Surrogate-model predictions

Task: estimate the ML-estimated r2SCAN+rVV10 result for the cubic Fe(100)/hexagonal InGaO$_{3}$(0001) interface (remark: this method failed a lab check: work of separation).
Answer: ideal work of separation 1.87 J/m2

Task: estimate the ML-estimated r2SCAN+rVV10 result for the cubic Laves phase MgCu$_{2}$(110)/cubic LaH$_{2}$(111) interface.
Answer: ideal work of separation 1.98 J/m2

Q: What does ML-estimated r2SCAN+rVV10 give for the tetragonal MnGa(001)/cubic LiI(100) interface (remark: this method failed a lab check: work of separation)?
A: The ideal work of separation is 0.6 J/m2.

Task: estimate the ML-estimated r2SCAN+rVV10 result for Fm-3m Co2FeAl(110) on P63/mmc PtSb(10-10).
Answer: ideal work of separation 2.61 J/m2

Task: estimate the ML-estimated r2SCAN+rVV10 result for MgO(110) with a Li(110) overlayer (remark: this method failed a lab check: a work of adhesion's change between two substrates).
Answer: ideal work of separation 1.91 J/m2

Task: estimate the ML-estimated r2SCAN+rVV10 result for P-3m1 CaMg2Sb2(10-11) on Fm-3m MgO(100).
Answer: ideal work of separation 0.51 J/m2

Task: estimate the ML-estimated r2SCAN+rVV10 result for Fm-3m Au(111) on Pbca ZnAs(100) (remark: this method failed a lab check: work of separation).
Answer: ideal work of separation 1.24 J/m2

Task: estimate the ML-estimated r2SCAN+rVV10 result for the H-phase Ti$_{2}$AlN(0001)/tetragonal BaNb$_{7}$O$_{9}$(001) interface.
Answer: ideal work of separation 2.39 J/m2

Task: estimate the ML-estimated r2SCAN+rVV10 result for the α-W(110)/cubic Pd$_{3}$Sn(110) interface.
Answer: ideal work of separation 4.31 J/m2

Q: What does ML-estimated r2SCAN+rVV10 give for the orthorhombic PtSi(100)/monoclinic Co$_{2}$Al$_{9}$(101) interface?
A: The ideal work of separation is 3.38 J/m2.

Q: What does ML-estimated r2SCAN+rVV10 give for KCl(001) with a Sc(0001) overlayer (remark: this method failed a lab check: a work of adhesion's change between two substrates)?
A: The ideal work of separation is 0.47 J/m2.

Task: estimate the ML-estimated r2SCAN+rVV10 result for the tetragonal AgIn$_{5}$Se$_{8}$(001)/rock-salt NiO(100) interface.
Answer: ideal work of separation 0.77 J/m2